1. CoAl(110)/C(110) (diamond type): ML-r2SCAN+rVV10 with HSE06 band edges Schottky barrier height for electrons 4.13 eV
2. Ir(001)/orthorhombic perovskite-type LaGaO₃(120): ML-r2SCAN+rVV10 with HSE06 band edges Schottky barrier height for electrons 2.82 eV
3. Sb(0001) on TiO2-ended BaTiO3(001) (cubic perovskite structure): ML-r2SCAN+rVV10 with HSE06 band edges Schottky barrier height for electrons 0.55 eV
4. Mo(110)/orthorhombic perovskite-type LaGaO₃(120): ML-r2SCAN+rVV10 with HSE06 band edges Schottky barrier height for electrons 1.95 eV
5. Ce(111)/Mg-terminated cubic perovskite-type KMgF₃(001): ML-r2SCAN+rVV10 with HSE06 band edges Schottky barrier height for electrons 2.70 eV
6. Ir(001) on KMgF3(110) (cubic perovskite structure): ML-r2SCAN+rVV10 with HSE06 band edges Schottky barrier height for electrons 4.10 eV
7. Pb(111)/olivine-type Mg₂SiO₄(100): ML-r2SCAN+rVV10 with HSE06 band edges Schottky barrier height for electrons 3.43 eV
8. Pt(111)/antifluorite-type Na₂O(111): ML-r2SCAN+rVV10 with HSE06 band edges Schottky barrier height for electrons 2.66 eV